A fitted model's guesses (not first-principles results).

MnAl5 (P21/c) by ML-r2SCAN => ε<sub>2</sub> at 3 eV excluding the intraband (Drude) term 23.7
FeCoNi15Pd2 (Pmma) by ML-r2SCAN => largest local moment 3.04 Bohr magnetons